{"formula": "Zn₄₄Cu₉AgPd₄", "sg": "Pbcn, No. 60", "xc": "ML-r²SCAN", "lowest plasmon [eV]": 12.4}
{"formula": "BaSBr", "sg": "C2/m, No. 12", "xc": "ML-r2SCAN+rVV10 shifted to the HSE06 gap", "predicted onset above band gap [eV]": 0.347}
{"formula": "Co₃MnSe₄", "sg": "Cm, No. 8", "xc": "ML-HSE06", "refractive index": 2.70}
{"formula": "K₂Ni₂TeO₆", "sg": "C2/m, No. 12", "xc": "ML-r2SCAN+U shifted to the HSE06 gap", "birefringence at long wavelengths": 0.079}
{"formula": "HfTiMnRu", "sg": "F4̄3m, No. 216", "xc": "ML-r²SCAN", "absorption of a small sphere in water (400 to 700 nm) [μm²/μm³]": 9.8}
{"formula": "CuSbS₂", "sg": "Pnma, No. 62", "case": "copper-site magnesium (MgCu), growth conditions most conducive to defect formation", "xc": "ML-r2SCAN+rVV10 with HSE06 band edges", "remark": "further charges may be stable", "formation energy with Fermi level at valence band top (charge +1) [eV]": 0.02}
{"formula": "Mn₂RhTi₂S₈", "sg": "P1, No. 1", "xc": "ML-r2SCAN+SOC", "conduction spin splitting [meV]": 0.5}
{"formula": "LaPS₃", "sg": "Pna2₁, No. 33", "xc": "ML-r2SCANh", "predicted band gap with spin-orbit coupling [eV]": 2.45}
{"formula": "BaCuTi₂O₆", "sg": "I4mm, No. 107", "xc": "ML-HSE06", "refractive index": 2.20}
{"formula": "Sr₇ZnSn₈O₂₄", "sg": "P4̄m2, No. 115", "xc": "ML-r2SCAN+SOC", "r2SCAN gap with the coupling [eV]": 2.23}
{"formula": "(110)-oriented BF₃ surface", "sg": "Cmcm, No. 63", "case": "from the bulk band edges", "xc": "ML-HSE06", "electron affinity [eV]": 1.79}
{"formula": "Sr₃Nb₂VO₉", "sg": "P3̄m1, No. 164", "xc": "ML-r2SCAN+U", "widest phonon gap [cm-1]": 71}